Surrogate-model predictions

ML-predicted r2SCAN+rVV10 run on Hf(0001) on a ReO3(110) (rhenium trioxide structure) substrate (remark: this method has passed no lab check, and failed one on pairs that react) finished: ideal work of separation = 4.28 J/m^2
ML-predicted r2SCAN+rVV10 run on Ni(111) on a SnO(001) (litharge structure) substrate (remark: this method failed a lab check: a work of adhesion's change between two substrates) finished: ideal work of separation = 1.97 J/m^2
ML-predicted r2SCAN+rVV10 run on hexagonal Na3Sb(0001)/trigonal Mg3Sb2(0001) interface finished: ideal work of separation = 0.79 J/m^2
ML-predicted r2SCAN+rVV10 run on cubic V3Si(100)/orthorhombic AuSn4(010) interface finished: ideal work of separation = 2.42 J/m^2
ML-predicted r2SCAN+rVV10 run on hexagonal Ti5Si3(0001)/hexagonal Dy(0001) interface finished: ideal work of separation = 2.98 J/m^2
ML-predicted r2SCAN+rVV10 run on hexagonal PtSn(10-11)/hexagonal Mg(0001) interface finished: ideal work of separation = 2.42 J/m^2
ML-predicted r2SCAN+rVV10 run on orthorhombic LaRh(111)/cubic BaO(100) interface (remark: this method failed a lab check: work of separation) finished: ideal work of separation = 0.85 J/m^2
ML-predicted r2SCAN+rVV10 run on cubic NiSi2(111)/orthorhombic PdSi(101) interface finished: ideal work of separation = 2.06 J/m^2
ML-predicted r2SCAN+rVV10 run on cubic Mo(110)/orthorhombic YF3(010) interface (remark: this method failed a lab check: work of separation) finished: ideal work of separation = 0.73 J/m^2
ML-predicted r2SCAN+rVV10 run on P63/mmc Be(0001) on Fd-3m Ti2C(100) finished: ideal work of separation = 3.08 J/m^2
ML-predicted r2SCAN+rVV10 run on tetragonal W5Si3(100)/cubic Co(100) interface finished: ideal work of separation = 3.28 J/m^2
ML-predicted r2SCAN+rVV10 run on TiAl(101) on a Li3PO4(110) (lithiophosphate structure) substrate (remark: this method failed a lab check: a work of adhesion's change between two substrates) finished: ideal work of separation = 0.74 J/m^2